Machine-learning estimates, not calculations

A-type La2O3, nearest-neighbour configuration of Ta occupying one La site and Zn on the La sublattice by surrogate HSE06 (remark: shallow levels aren't counted) -> transition level above valence band (+3/+2) 0.62 eV
bixbyite In2O3, vacancy of In next to interstitial Mn by surrogate HSE06 -> pair binding energy at total charge +2 3.64 eV
B4 ZnO, interstitial Fe atom and a single C interstitial side by side by ML-estimated HSE06 -> energy gain upon C_i(0) + Fe_i(+1) → C_i–Fe_i(+1) 0.8 eV
4H-SiC, Sn_C-Te_Si pair by ML-estimated HSE06 -> fixed-charge binding energy for Sn_C(0) + Te_Si(+2) → Sn_C–Te_Si(+2) 0.14 eV
zinc-blende GaSb, As_Sb-Si_Sb pair by ML-HSE06 -> binding energy of the neutral pair -0.02 eV
monoclinic HfO2 (P21/c), 1NN complex of a vacancy left by a missing Hf atom with one I atom in place of a host O atom by ML-estimated HSE06 -> binding energy (positive if they attract) (Fermi level at the conduction band's bottom) 2.59 eV
zinc-blende GaAs, nearest-neighbor pair of a Ga_i interstitial and substitutional Ta on the Ga sublattice by ML-HSE06 (remark: shallow levels aren't counted) -> E(+3/+1) − E_VBM 0.48 eV
LiTaO3 (R3c), migration of interstitial Br, rhombohedral, charge +1 by estimated r2SCAN -> diffusion barrier 1.03 eV
Si2N2O (Cmc21), nearest-neighbor pair of O at a Si site and a F atom occupying an O site by ML-HSE06 (remark: shallow levels aren't counted) -> energy of the +1/0 transition below the conduction band bottom 3.98 eV
zinc-blende InP (F-43m), Al at a site normally held by In immediately neighbouring P substituting for In by ML-predicted HSE06 (remark: shallow levels aren't counted) -> ε(+2/+1) referenced to the valence band edge 0.92 eV
zinc-blende ZnS, interstitially diffusing Ge in charge state 0 by estimated HSE06 -> kinetic barrier to long-range diffusion 0.73 eV
cassiterite (SnO2), C on O's site next to Nb on Sn's site by ML-estimated HSE06 -> stabilization energy of the pair in C_O(+4) + Nb_Sn(+1) → C_O–Nb_Sn(+5) -0.91 eV